# Surrogate-model predictions (not calculations)

ML-r²SCAN run on In2 La4 Y5 Zr1 (P-3m1) finished: average sound velocity = 2.27 km s⁻¹